At the ML-DFT (r2SCAN) level, CaZnCr₂O₈ (R3̄) shows an estimated hydrostatic deformation potential of the gap (dE_g/dlnV) of 0.4 eV. At the ML-DFT (r2SCAN) level, Sr₂PdCrO₆ (P3̄m1) shows an estimated hydrostatic deformation potential of the gap (dE_g/dlnV) of 0.7 eV. At the ML-r2SCAN+rVV10 level, selenium disulfide (C2) shows an estimated hydrostatic deformation potential of the gap (dE_g/dlnV) of 2.5 eV. At the ML-DFT (r2SCAN) level, KSbSe₂ (R3̄m) shows an estimated hydrostatic deformation potential of the gap (dE_g/dlnV) of -1.4 eV.